Surrogate-model predictions for materials that may not exist

With ML-r2SCAN+rVV10 shifted to the HSE06 gap, we obtain for Na4In4Te3Se3S2 [I-42d] a direct absorption at 589 nm of 0.1 per μm.

Calculations on rhombohedral Fr₃Tl₂Cl₉ [R3̄c] with ML-r2SCAN+rVV10 shifted to the HSE06 gap yield a direct absorption at 589 nm of 0.0 per μm.

With ML-r2SCAN shifted to the HSE06 gap, we obtain for orthorhombic Rb₂SbRh₂S₄ [Fmmm] a direct absorption at 589 nm of 18.1 per μm.

Calculations on rhombohedral TiP₂O₇ [R3] with ML-r2SCAN shifted to the HSE06 gap yield a direct absorption at 589 nm of 0.0 per μm.

With ML-r2SCAN shifted to the HSE06 gap, we obtain for La2SnF8 [C2/m] a direct absorption at 589 nm of 0.0 per μm.

With ML-r2SCAN shifted to the HSE06 gap, we obtain for orthorhombic Ba(SbF₆)(BF₄) [Pnma] a direct absorption at 589 nm of 0.0 per μm.

With ML-r2SCAN+U shifted to the HSE06 gap, we obtain for tetragonal NaInCr₂O₈ [I4̄m2] a direct absorption at 589 nm of 0.0 per μm.

Calculations on monoclinic K₅Pr₅Zn₃Hg₂Se₁₅ [C2] with ML-r2SCAN+rVV10 shifted to the HSE06 gap yield a direct absorption at 589 nm of 0.0 per μm.

Calculations on monoclinic Ba₂BeO₃ [C2] with ML-r2SCAN shifted to the HSE06 gap yield a direct absorption at 589 nm of 0.0 per μm.

With ML-r2SCAN+U+rVV10 shifted to the HSE06 gap, we obtain for CsCr(NH3)6(FO4)2F2 [R-3] a direct absorption at 589 nm of 0.0 per μm.

With ML-r2SCAN+U shifted to the HSE06 gap, we obtain for rhombohedral LiMg₇GeV₁₅O₃₂ [R3] a direct absorption at 589 nm of 1.0 per μm.

Calculations on triclinic Ba₂Sr₃Gd₂Sc₃F₂₅ [P1̄] with ML-r2SCAN shifted to the HSE06 gap + spin-orbit coupling yield a direct absorption at 589 nm of 0.0 per μm.

With ML-r2SCAN shifted to the HSE06 gap, we obtain for trigonal CsRbNpBr₆ [P3̄1c] a direct absorption at 589 nm of 0.0 per μm.

Calculations on NaCu3S2 [R-3m] with ML-r2SCAN+rVV10 shifted to the HSE06 gap yield a direct absorption at 589 nm of 0.5 per μm.

Calculations on orthorhombic Li₅YS₄ [Immm] with ML-r2SCAN+rVV10 shifted to the HSE06 gap yield a direct absorption at 589 nm of 0.0 per μm.

Calculations on triclinic La₃SbO₇ [P1̄] with ML-r2SCAN shifted to the HSE06 gap yield a direct absorption at 589 nm of 0.0 per μm.